Surrogate-model predictions

{"compound": "BN", "space_group": "F-43m", "system": "nearest-neighbor pair of a nickel atom at an interstitial site and a molybdenum atom occupying a boron site", "method": "ML-predicted HSE06", "neutral-state association energy [eV]": 1.71}
{"compound": "hexagonal La2O3", "system": "extra, interstitial Be atom beside Sr on the La site", "method": "ML-HSE06", "remark": "shallow levels aren't counted", "thermodynamic charge transition level (+1/-1) from the valence band [eV]": 4.12}
{"compound": "monoclinic HfO2", "space_group": "P21/c", "system": "nearest-neighbour pair of an empty O lattice site and one Cu atom in an interstitial position", "method": "surrogate HSE06", "remark": "shallow levels aren't counted", "+4/+3 level relative to the VBM [eV]": 1.53}
{"compound": "wurtzite ZnO", "space_group": "P63mc", "system": "extra, interstitial H atom beside Nb at a Zn site", "method": "ML-HSE06", "pair binding energy at total charge 0 [eV]": -0.33}
{"compound": "zinc-blende ZnSe", "system": "substitutional S on the Se sublattice diffusing with a Se vacancy in charge state 0", "method": "estimated HSE06", "migration barrier [eV]": 2.28}
{"compound": "GaN", "system": "vacancy-assisted Cl on N sites (with V_N), q = +3, wurtzite", "method": "ML-estimated r2SCAN", "migration barrier [eV]": 3.88}
{"compound": "4H-SiC", "system": "Ca on the Si site paired with a Si vacancy, q = 0", "method": "ML-r2SCAN", "energy barrier for diffusion (excluding formation) [eV]": 4.44}
{"compound": "alpha-Al2O3", "space_group": "R-3c", "system": "As on the O sublattice with a single Ca atom replacing Al as its nearest neighbour", "method": "surrogate HSE06", "energy gain upon As_O(+1) + Ca_Al(-1) → As_O–Ca_Al(0) [eV]": 1.07}